# Output of a DFT surrogate for possibly hypothetical materials (not calculations)

Crystal  Symmetry  Method  Remark  Result
monolayer SnS on PtTe2  -  ML-r2SCAN+rVV10  -  rigid work of separation 0.4 J/m2
(101) NaCa2In3 surface  P-4, no. 81  ML-r2SCAN  -  E_vac − E_F 3.1 eV
Bi2In4S9  I-43m, no. 217  ML-r2SCAN  -  predicted band-gap energy 2.1 eV
LaHo3O4Te2  P4mm, no. 99  ML-HSE06  4f levels left out  predicted band-gap energy 2.1 eV